| Compound | Functional | Remark | Effective work function [eV] |
|---|---|---|---|
| film of largely disordered ScTc on a-HfO2 | ML-DFT-r2SCAN | a learned potential made the glass; this method failed a lab check | 3.53 |
| Lu3Co on amorphous HfO2 | ML-DFT-r2SCAN | a learned potential made the glass; this method failed a lab check | 3.28 |
| film of largely disordered AuRu on a-ZrO2 | ML-DFT-r2SCAN | a learned potential made the glass; this method failed a lab check | 4.77 |
| film of Os3Ni on a-HfO2 | ML-DFT-r2SCAN | a learned potential made the glass; this method failed a lab check | 4.39 |
| film of largely disordered Sc3V on a-Al2O3, with 4.5 O/nm² at the interface | ML-DFT-r2SCAN | a learned potential made the glass; this method failed a lab check | 3.23 |
| film of crystalline Zr3Ti on a-ZrO2 | ML-DFT-r2SCAN | a learned potential made the glass; this method failed a lab check | 3.58 |
| film of crystalline W3Be on a-HfO2, with 2 O/nm² at the interface | ML-DFT-r2SCAN | a learned potential made the glass; this method failed a lab check | 4.06 |
| film of La3Au on a-ZrO2 | ML-DFT-r2SCAN | a learned potential made the glass; this method failed a lab check | 3.57 |
| film of crystalline Zr3NbC4 on a-Al2O3 | ML-DFT-r2SCAN | a learned potential made the glass; this method failed a lab check | 4.09 |
| film of BaPt on a-ZrO2, with 7 O/nm² at the interface | ML-DFT-r2SCAN | a learned potential made the glass; this method failed a lab check | 3.98 |
| film of Pd3Re on a-HfO2, with 2 O/nm² at the interface | ML-DFT-r2SCAN | a learned potential made the glass; this method failed a lab check | 4.94 |
| film of crystalline SbTaC2 on a-ZrO2, with 2 O/nm² at the interface | ML-DFT-r2SCAN | a learned potential made the glass; this method failed a lab check | 4.32 |
| IrTl on amorphous ZrO2 | ML-DFT-r2SCAN | a learned potential made the glass; this method failed a lab check | 4.07 |
| film of crystalline Nb3HfC4 on a-Al2O3 | ML-DFT-r2SCAN | a learned potential made the glass; this method failed a lab check | 3.99 |
| film of largely disordered Zn3Sc on a-Al2O3, with 7 O/nm² at the interface | ML-DFT-r2SCAN | a learned potential made the glass; this method failed a lab check | 4.02 |
| film of crystalline Ti3AlN4 on a-ZrO2, with 2 O/nm² at the interface | ML-DFT-r2SCAN | a learned potential made the glass; this method failed a lab check | 3.93 |